Machine-learning estimates, not calculations

Compound, Space group, Case, Method, Migration barrier [eV]
Sc2O3, Ia-3, "La migration by the interstitial mechanism, bixbyite, charge +3", ML-DFT-r2SCAN, 2.24
zinc sulphide, F-43m, "migration of the Si_Zn–V_Zn pair, zinc-blende, net charge 0", ML-estimated DFT-r2SCAN, 2.06
copper(I) oxide, Pn-3m, "La_i diffusion, cuprite, triply positive", ML-predicted DFT-r2SCAN, 0.86
HZO, Pc, "Fe_i diffusion, ordered ferroelectric, doubly positive", surrogate DFT-HSE06, 2.36
zirconium silicate, I41/amd, "migration of the Cl_O–V_O pair, zircon-type, singly positive", ML-estimated DFT-HSE06, 4.23
BN, P63/mmc, "K migration by the interstitial mechanism, hexagonal, charge +1", ML-estimated DFT-HSE06, 0.29
beryllium oxide, P63mc, "S_i diffusion, wurtzite, net charge 0", estimated DFT-r2SCAN, 1.51
cadmium telluride, -, "migration of the La_Cd–V_Cd pair, singly negative", estimated DFT-r2SCAN, 1.46